Estimated by a model fitted to DFT

compound; symmetry; system; functional; remark; result
beta-Si3N4; P63/m; magnesium–tantalum complex (Mg_Si–Ta_Si); surrogate DFT-HSE06; shallow levels aren't counted; (2−/−) charge transition level below the CBM 0.8 eV
wurtzite BeO; -; carbon–tellurium complex (C_O–Te_O); ML-predicted DFT-HSE06; shallow levels aren't counted; (3+/4+) charge transition level below the CBM 8.72 eV